Properties predicted by machine learning (not first-principles results)

Calculations on Pr2NiTiO6 (space group P21/c) with ML-r²SCAN+U (remark: 4f levels left out) yield an estimated min. direct gap of 3.48 eV.
With ML-HSE06, we obtain for Rb2BeGeS4 (space group I-42m) an estimated min. direct gap of 3.72 eV.
With ML-HSE06, we obtain for K3ScTa3WN9 (space group I-42m) an estimated min. direct gap of 2.64 eV.
Calculations on SiFePdO5 (space group Cc) with ML-HSE06 yield an estimated min. direct gap of 1.57 eV.
With ML-HSE06, we obtain for Y2O2S (space group P-3m1) an estimated min. direct gap of 4.44 eV.
Calculations on C16H24ZnN6O10S4 (space group P-1) with ML-HSE06 yield an estimated min. direct gap of 3.80 eV.
With ML-HSE06, we obtain for Sr4Ga2PaTaO12 (space group P-1) an estimated min. direct gap of 5.26 eV.
With ML-HSE06, we obtain for Ca7Sb4TiF44 (space group P1) an estimated min. direct gap of 4.94 eV.